A fitted model's guesses (not simulated directly)

[ML-r2SCAN] orthorhombic Ni14VB(0 1 1) [Pmmm]: r²SCAN adsorption energy of NH2 = -1.04 eV
[an ML model of the study of adsorption in HSE06 (starting from r²SCAN's structures)] monoclinic Zn3Ag8Y2Ba(1 1 2) [C2/m]: fluorine adsorption energy calculated with the HSE06 hybrid functional = -2.10 eV
[ML-RPBE] tetragonal Pt4Fe5(1 1 0) [I4/mmm]: nitrogen adsorption energy calculated with the RPBE functional = 0.06 eV
[an ML model of the study of adsorption in HSE06+D4 (starting from r²SCAN's structures)] tetragonal Au3CuSr2Ge4(0 0 1) [P-4m2]: HSE06-D4 Ead of H = -0.24 eV
[ML-r2SCAN] monoclinic Ag2C6H3O4SeBr·H2O(0 1 0) [P2_1/c]: oxygen adsorption energy calculated with the r²SCAN functional = 2.60 eV
[ML-RPBE] trigonal BiIn2Au(01-11) [P-3m1]: hydrogen adsorption energy calculated with the RPBE functional = 0.45 eV
[ML-RPBE] tetragonal HfLuGe(0 0 1) [I4/mmm]: RPBE adsorption energy of OOH = 2.00 eV
[an ML model of the study of adsorption in HSE06 (starting from r²SCAN's structures)] tetragonal RhFeCa(0 0 1) [P4/nmm]: oxygen adsorption energy calculated with the HSE06 hybrid functional = -1.17 eV
[ML-RPBE] tetragonal SeMg4(1 0 3) [I4/mmm]: RPBE adsorption energy of OH = -1.55 eV
[ML-RPBE] SrCu2ThS4 [C2/m], (001) surface: oxygen adsorption energy calculated with the RPBE functional = 1.40 eV
[ML-RPBE] cubic AuGe32Si31(1 1 0) [P-43m]: RPBE adsorption energy of OH = -0.95 eV
[ML-RPBE] hexagonal PbCuEr(11-21) [P-62m]: hydrogen adsorption energy calculated with the RPBE functional = -0.72 eV
[ML-RPBE] HfSc3Sn4Ir24 [Fm-3m], (110) surface: nitrogen adsorption energy calculated with the RPBE functional = -0.86 eV
[an ML model of the study of adsorption in HSE06 (starting from r²SCAN's structures)] orthorhombic Hf4SiN2H(0 1 0) [Cmcm]: E_ads of H2O (HSE06) = -0.78 eV
[ML-r2SCAN] tetragonal Ga9Hf2Mg(0 0 1) [P4/mmm]: r²SCAN adsorption energy of H2O = -0.78 eV
[an ML model of the study of adsorption in HSE06+D4 (starting from r²SCAN's structures)] cubic Pd3Sr(1 1 1) [Pm-3m]: HSE06-D4 Ead of H = -1.00 eV